Machine-learning estimates, not calculations

Formula & Space group & Case & Theory & Migration barrier [eV] \\
\hline
θ-Al2O3 & - & interstitial As (As_i) diffusion, charge state +3 & ML-estimated DFT-HSE06 & 1.2 \\
ZrO2 & P21/c & Cr migration by the interstitial mechanism, monoclinic, charge 0 & estimated DFT-r2SCAN & 2.48 \\